These calculated values have been blurred a little, so none is exact

| Crystal | Space group | System | Theory | Remark | Result |
|---|---|---|---|---|---|
| alpha-Al2O3 | R-3c | Si on Al's site next to a vacancy of O | approximate hybrid DFT (HSE06) | Si_Al–v_O can rearrange into a lower defect | binding energy (positive if they attract) (Si_Al(-1) + v_O(0) → Si_Al–v_O(-1)) 2.46 eV |
| 4H-SiC | - | Mg-Si pair (Mg_Si–Si_C) | approximate hybrid DFT (HSE06) | - | binding energy (positive if they attract) (between neutral defects) 1.75 eV |
| zinc-blende GaP | F4̄3m, no. 216 | vacancy-H pair (Vac_P–Hᵢ) | approximate hybrid DFT (HSE06) | v_P–H_i can rearrange into a lower defect; v_P can rearrange into a lower defect | binding energy (positive if they attract) (v_P(+1) + H_i(+1) → v_P–H_i(+2)) 1.09 eV |
| ordered Hf₀.₅Zr₀.₅O₂ | Pc, no. 7 | F-Mg pair (F_O–Mg_Hf), atomically ordered alloy | approximate hybrid DFT (HSE06) | - | binding energy (positive if they attract) (F_O(+1) + Mg_Hf(-2) → F_O–Mg_Hf(-1)) 0.79 eV |
| HfO₂ | Pca2₁, no. 29 | La-vacancy pair (La_Hf–Vac_O) | approximate hybrid DFT (HSE06) | the host may rearrange around La_Hf(+2) | binding energy (positive if they attract) (Fermi level at the host's own trapped hole's level) 0.73 eV |
| α-quartz SiO₂ | - | Sn-H pair (Sn_Si–Hᵢ) | approximate hybrid DFT (HSE06) | - | binding energy (positive if they attract) (Fermi level at mid-gap) 0.14 eV |
| α-GaN | - | Cd-O pair (Cd_Ga–O_N) | approximate hybrid DFT (HSE06) | - | binding energy (positive if they attract) (Cd_Ga(-1) + O_N(+1) → Cd_Ga–O_N(0)) 1.08 eV |
| diamond cubic Si | - | C-Sn pair (C_Si–Sn_Si) | approximate hybrid DFT (HSE06) | - | binding energy (positive if they attract) (between neutral defects) 0.53 eV |
| baddeleyite (ZrO₂) | - | N-vacancy pair (N_O–Vac_O) | approximate hybrid DFT (HSE06) | - | binding energy (positive if they attract) (N_O(+2) + v_O(+2) → N_O–v_O(+4)) -0.32 eV |
| w-AlN | - | S-Sc pair (S_N–Sc_Al) | approximate hybrid DFT (HSE06) | - | binding energy (positive if they attract) (Fermi level at the valence band's top) -0.07 eV |
| monoclinic Ga₂O₃ | - | Fe-N pair (Fe_Ga–N_O) | approximate hybrid DFT (HSE06) | - | binding energy (positive if they attract) (Fe_Ga(0) + N_O(-1) → Fe_Ga–N_O(-1)) -0.11 eV |
| zinc-blende InP | - | S-Si pair (S_P–Si_In) | approximate hybrid DFT (HSE06) | - | binding energy (positive if they attract) (Fermi level at the conduction band's bottom) -0.77 eV |
| bixbyite In₂O₃ | - | F-N pair (F_O–N_O) | approximate hybrid DFT (HSE06) | - | binding energy (positive if they attract) (F_O(+1) + N_O(+1) → F_O–N_O(+2)) 0.08 eV |